Estimates, from a fitted model

# ML-estimated volume per atom [Å³]; ML-estimated Debye temperature Θ_D [kelvin]; ML-estimated bulk modulus B [GPa]; ML-estimated Young's modulus [gigapascals]; ML-estimated thermal conductivity [W/(cm K)]
BH$_9$C$_3$POCl$_3$ is 13.0 219 8.4 10.0 0.016
barium nickel oxide BaNi$_{12}$O$_6$ is 11.3 378 153 156 0.08
P212121 Ba2V4Ca3O15 is 14.3 376 61 83 0.019
cesium indium arsenide Cs$_{11}$In$_6$As$_9$ is 38 129 17.5 22.0 0.009
MnCrH$_4$NF$_6$ is 10.3 374 41.2 51 0.014
strontium zirconium bromide SrZrBr$_6$ is 34 138 14.3 19.4 0.0067
intermetallic BaMg$_6$Cu$_7$ is 18.3 287 56 68 0.48
C$_2$H$_7$TeClO$_5$ is 11.1 253 16.4 20.5 0.012
CsKSe is 40 140 16.1 17.6 0.008
I4/mmm Ti$_2$Si$_2$La is 19.5 411 94 159 0.09
ytterbium aluminum oxide YbAlO is 15.7 370 103 151 0.052
Tl2GeS4 is 26 154 20.9 25.1 0.0068
V2H6C5NCl6 is 15.5 232 13.5 19.8 0.018
Si$_{0.1}$Ge$_{0.9}$O$_2$ is 12.8 415 63 90 0.08
CdSe$_{0.11}$Te$_{0.89}$ is 33 161 42.5 38.9 0.024
CuBiClO$_2$ is 16.5 245 57 69 0.016